Machine-learning estimates for materials that may not exist (not first-principles results).

amorphous Ti37Si28La24Zr11 oxide by ML-r²SCAN+rVV10 (remark: a learned potential made the glass) → formation energy -3.39 eV/atom
a-Hf0.87Ba0.13O0.92N0.64 by ML-r²SCAN+rVV10 (remark: a learned potential made the glass) → formation energy -2.84 eV/atom
amorphous In15Ge23Te6Se56 by ML-r²SCAN+rVV10 (remark: a learned potential made the glass) → formation energy -0.29 eV/atom
a-(In2O3)0.307(SiO2)0.418(WO3)0.222(GeO2)0.052 by ML-r²SCAN+rVV10 (remark: a learned potential made the glass) → formation energy -2.26 eV/atom
amorphous Zr45Si37Y18 oxide by ML-r²SCAN+rVV10 (remark: a learned potential made the glass) → formation energy -3.43 eV/atom
a-(Bi2O3)0.342(SnO2)0.658 by ML-r²SCAN+rVV10 (remark: a learned potential made the glass) → formation energy -1.60 eV/atom
amorphous Si41Ti33Al26 oxide by ML-r²SCAN+rVV10 (remark: a learned potential made the glass) → formation energy -3.10 eV/atom
a-(Bi2O3)0.351(TiO2)0.649 by ML-r²SCAN+rVV10 (remark: a learned potential made the glass) → formation energy -2.40 eV/atom
a-(SiO2)0.621(In2O3)0.207(Ga2O3)0.11(Al2O3)0.062 by ML-r²SCAN+rVV10 (remark: a learned potential made the glass) → formation energy -2.48 eV/atom
a-P59H41 (at.%, 2.136 g/cm3) by ML-r²SCAN+rVV10 (remark: a learned potential made the glass) → formation energy 0.18 eV/atom
a-In2O3–MgO–SiO2 (66.7 mol% In2O3, 20 mol% MgO, 13.3 mol% SiO2) by ML-r²SCAN+rVV10 (remark: a learned potential made the glass) → formation energy -2.00 eV/atom
a-(Ta2O5)0.307(TiO2)0.275(GeO2)0.248(ZnO)0.17 by ML-r²SCAN+rVV10 (remark: a learned potential made the glass) → formation energy -2.72 eV/atom
amorphous Fe66Co11B9Si14 by ML-r2SCAN (remark: a learned potential made the glass) → formation energy -0.04 eV/atom
amorphous Co73Nb20Fe7 by ML-r2SCAN (remark: a learned potential made the glass) → formation energy 0.08 eV/atom
amorphous Sn25Se47S28 by ML-r²SCAN+rVV10 (remark: a learned potential made the glass) → formation energy -0.20 eV/atom
a-(BaO)0.469(SrO)0.279(Al2O3)0.117(HfO2)0.134 by ML-r²SCAN+rVV10 (remark: a learned potential made the glass) → formation energy -3.21 eV/atom
amorphous Fe78Ni11Al11 by ML-r2SCAN (remark: a learned potential made the glass) → formation energy 0.02 eV/atom
a-(SnO2)0.706(WO3)0.225(In2O3)0.07 by ML-r²SCAN+rVV10 (remark: a learned potential made the glass) → formation energy -1.85 eV/atom
amorphous Hf52Ta41Si7 oxide by ML-r²SCAN+rVV10 (remark: a learned potential made the glass) → formation energy -3.36 eV/atom
a-Si0.9Al0.1O0.37N1.05 by ML-r²SCAN+rVV10 (remark: a learned potential made the glass) → formation energy -1.51 eV/atom
a-Ge11As40Se49 (at.%) by ML-r²SCAN+rVV10 (remark: a learned potential made the glass) → formation energy -0.06 eV/atom
amorphous In74Te21Zn5 oxide by ML-r²SCAN+rVV10 (remark: a learned potential made the glass) → formation energy -1.70 eV/atom
amorphous La73Al27 oxynitride with 32% N by ML-r²SCAN+rVV10 (remark: a learned potential made the glass) → formation energy -2.84 eV/atom
amorphous Si56Sr23B21 oxide by ML-r²SCAN+rVV10 (remark: a learned potential made the glass) → formation energy -2.99 eV/atom
a-Ge12Te32Se56 (at.%) by ML-r²SCAN+rVV10 (remark: a learned potential made the glass) → formation energy -0.01 eV/atom
amorphous Ba44Ge30Ti26 oxide by ML-r²SCAN+rVV10 (remark: a learned potential made the glass) → formation energy -2.85 eV/atom
a-(SiO2)0.788(In2O3)0.164(P2O5)0.048 by ML-r²SCAN+rVV10 (remark: a learned potential made the glass) → formation energy -2.60 eV/atom
amorphous Hf38Si33Al29 oxynitride with 45% N by ML-r²SCAN+rVV10 (remark: a learned potential made the glass) → formation energy -2.40 eV/atom
amorphous Y52Hf39Sr9 oxide by ML-r²SCAN+rVV10 (remark: a learned potential made the glass) → formation energy -3.76 eV/atom
a-(Al2O3)0.493(TiO2)0.269(ZrO2)0.134(SrO)0.104 by ML-r²SCAN+rVV10 (remark: a learned potential made the glass) → formation energy -3.30 eV/atom
amorphous Ge46Sb32Se22 by ML-r²SCAN+rVV10 (remark: a learned potential made the glass) → formation energy 0.05 eV/atom
amorphous Ge14Sb14Te72 by ML-r²SCAN+rVV10 (remark: a learned potential made the glass) → formation energy 0.05 eV/atom